RbNiPaTe3 (P21/m) was studied in ML-r²SCAN+rVV10, where its formation energy equals -0.9 eV/atom.